Estimated by a model fitted to DFT

zinc-blende cadmium(II) telluride, diffusion of interstitial titanium, q=+4 | estimated DFT (r2SCAN) | migration barrier 1.34 eV